Neural-network predictions for materials that may not exist (not calculations).

## trigonal LiCs4F5 [P3m1, no. 156]
ML-HSE06 results
estimated band gap Eg: 7.00 eV

## K solute in Pd at 500 K
ML-r2SCAN results
grain boundary segregation free energy: -0.99 eV

## BaSiO3(001) [P212121] on top of Ca2SiTe4(010) [Pbam]
ML-r²SCAN+rVV10 with HSE06 band edges results
valence-band offset (film minus the substrate): -2.96 eV

## trigonal BaSrZn2O2Se2 [P3m1, no. 156], substitutional N impurity at the O site, in the growth limit that most favours this defect
ML-r²SCAN with HSE06 band edges results
remark: further charges may be stable
formation energy for EF in the middle of the band gap: 3.00 eV

## tetragonal calcium peroxide (CaO2) [I4/mcm, no. 140]
ML-r2SCAN results
high-frequency dielectric constant ε∞ (r2SCAN): 3.24

## junction between AlAsSb (Sb content 25%) and InGaSb (In content 18.75%), strained to GaSb (001)
ML-HSE06 + spin-orbit coupling results
remark: this method failed a lab check
conduction-band offset (second layer minus the first layer): 0.01 eV

## Mg2Si2AsSb3 [C2], (100) surface, from the bulk band edges
ML-r2SCAN results
E_vac − E_VBM: 5.10 eV

## hexagonal Cd2ZnAl3 [P63/mmc, no. 194]
ML-r2SCAN results
shear elastic modulus: 22.1 GPa

## orthorhombic Hf3NiPt2 [Cmcm, no. 63]
ML-r2SCAN results
plasma frequency: 3.22 eV

## KN3(112) [I4/mcm] on top of B4C(010) [Cm]
ML-r²SCAN+rVV10 with HSE06 band edges results
valence-band offset (film minus the substrate): -1.81 eV

## orthorhombic Tl2Cu2SnS4 [Ibam, no. 72]
ML-HSE06 results
enthalpy of formation: -0.39 eV per atom

## rhombohedral Mo3C2(0001) surface [R-3m, no. 166]
ML-r2SCAN results
work function: 4.84 eV

## Sb9H12Br2CuN4O3 [P-1]
ML-r²SCAN+rVV10 results
estimated band gap Eg: 1.17 eV

## W(110)/RuO2(110) interface
ML-r²SCAN+rVV10 results
remark: this method failed a lab check
separation work: 3.93 J/m^2

## hexagonal titanium (Ti) [P63/mmc, no. 194], isolated Pd solute atom
ML-r2SCAN results
solution energy relative to the elemental solute: -0.73 eV

## trigonal LiIr2Rh [P3m1, no. 156]
ML-r2SCAN results
enthalpy of formation: -0.15 eV per atom